ML-HSE06 + spin-orbit coupling predicts that CdSe/Hg0.3125Cd0.1875Mg0.5Se on InP(001) (remark: this method failed a lab check) has an electron barrier from the first layer into the second of 0.1 eV.